# Predictions of a model fitted to DFT (not simulated directly)

## ZrNiAl (Pnma), (201) surface
an ML model of the study of adsorption in HSE06+D4 (starting from r2SCAN's structures) results
adsorption energy of OH by HSE06+D4: -2.14 eV

## trigonal BiBr2 (P-3m1, no. 164), (0001) surface plane
ML-r2SCAN+D4 results
work function: 4.83 eV

## Mo2Tc2O13 (C2/c)
ML-r2SCAN+U and HSE06 results
static dielectric constant: 8.6

## monoclinic PbPdNd2 (P21/c, no. 14)
ML-r2SCAN meta-GGA results
remark: 4f levels left out
predicted band gap: 0.00 eV

## orthorhombic ScCu2Y2 (Cmmm, no. 65)
ML-r2SCAN meta-GGA results
formation energy: -0.15 eV/atom

## Na3Sr2PaSe6 (C2/m)
ML-r2SCAN+rVV10 results
bulk modulus: 36.2 GPa

## hexagonal Al2InNi3 (P6/mmm, no. 191)
ML-r2SCAN meta-GGA results
plasma frequency: 5.27 eV

## Mo(110) on Al-ended Ti2AlC(0001) (211 MAX structure)
ML-r2SCAN+rVV10 results
remark: this method failed a lab check
work of separation: 4.26 J/m²

## Au(111)–monolayer ZrSe3 interface
ML-r2SCAN+rVV10 results
unrelaxed work of separation: 0.87 J/m²

## TiSnTe3PtPb3 (F-43m)
ML-HSE06 hybrid DFT results
electronic permittivity: 19.8

## monoclinic GaAuTeSe (Cc, no. 9), (010) surface plane
ML-r2SCAN meta-GGA results
ionization potential: 5.68 eV

## orthorhombic RuY3 (Cmcm, no. 63), (150) surface plane
ML-RPBE results
adsorption energy of H by RPBE: -0.86 eV

## P-6m2 MoP(10-11) on Fm-3m CaS(100)
ML-r2SCAN+rVV10 results
remark: this method failed a lab check
work of separation: 1.16 J/m²

## rhombohedral Lu4K3Na3O9 (R3m, no. 160)
ML-HSE06 hybrid DFT results
remark: without LO-TO splitting
highest zone-center phonon: 607 cm-1

## cubic Pt2Ni6Hf4N2O (Pm-3m, no. 221)
ML-HSE06 hybrid DFT results
predicted band gap: 0.00 eV

## tetragonal In5Co4K (P4/nmm, no. 129)
ML-r2SCAN+rVV10 results
bulk modulus: 36.2 GPa